Machine-learning estimates, not calculations

* m-HfO2, nearest-neighbour pair of a single Li atom replacing Hf and the In-on-Hf substitution: ML-predicted HSE06 (remark: shallow levels aren't counted) -2/-4 charge-state transition energy above the VBM 2.13 eV